- BaNbFe4O7 (space group P21212): ML-r2SCAN+U energy separation to the next conduction band of the same spin 0.01 eV
- rhombohedral NbNiO3 (space group R3): ML-r2SCAN+U energy separation to the next conduction band of the same spin 0.08 eV
- monoclinic BaCoNpSe5 (space group C2/c): ML-r2SCAN+U energy separation to the next conduction band of the same spin 0.06 eV
- orthorhombic CuSrF4 (space group Cmmm): ML-r2SCAN+U energy separation to the next conduction band of the same spin 3.26 eV
- Li3Al3Co4Ni6O24 (space group C2/m): ML-r2SCAN+U energy separation to the next conduction band of the same spin 0.03 eV
- triclinic K2ThCo2Cl10 (space group P-1): ML-r2SCAN+U+rVV10 energy separation to the next conduction band of the same spin 0.06 eV
- monoclinic Na2CrSn2BiS6 (space group P2_1/m): ML-r2SCAN+rVV10 energy separation to the next conduction band of the same spin 0.04 eV
- tetragonal CrMnIO6 (space group P4_2nm): ML-r²SCAN energy separation to the next conduction band of the same spin 0.02 eV
- cubic Mn3B7O13Br boracite: ML-r2SCAN+U energy separation to the next conduction band of the same spin 0.09 eV
- monoclinic V2W2O11 (space group C2/m): ML-r²SCAN energy separation to the next conduction band of the same spin 0.15 eV
- CaDy2ErCo8O14 (space group P-1): ML-r2SCAN+U energy separation to the next conduction band of the same spin 0.05 eV
- tetragonal SrPr2Fe2O7 (space group P4_2/mnm): ML-r2SCAN+U energy separation to the next conduction band of the same spin 0.00 eV
- rhombohedral Ca2GaMoO6 (space group R-3): ML-r2SCAN+U energy separation to the next conduction band of the same spin 0.03 eV
- monoclinic BiFeWO6 (space group C2): ML-r2SCAN+U energy separation to the next conduction band of the same spin 0.10 eV
- C12H14F2NiO4 (space group C2/c): ML-r2SCAN+rVV10 energy separation to the next conduction band of the same spin 0.01 eV
- monoclinic Tl2U3Se8 (space group C2/m): ML-r2SCAN+rVV10 energy separation to the next conduction band of the same spin 0.04 eV